Machine-learning estimates, not calculations

[ML-estimated HSE06] monoclinic hafnium(IV) oxide, complex formed by a lutetium-for-hafnium substitution and a nitrogen-for-oxygen substitution: binding energy Eb for Fermi energy at the conduction band edge (isolated defects minus complex) = -0.42 eV
[ML-HSE06] 4H-SiC (P63mc), interstitial F next to interstitial N: binding energy Eb for F_i′ + N_i^• → (F_i-N_i)^× (isolated defects minus complex) = 1.81 eV
[estimated HSE06] alpha-aluminum(III) oxide (R-3c, no. 167), complex formed by a fluorine-for-oxygen substitution and interstitial carbon: binding energy Eb for F_O^• + C_i^•• → (F_O-C_i)^••• (isolated defects minus complex) = -0.46 eV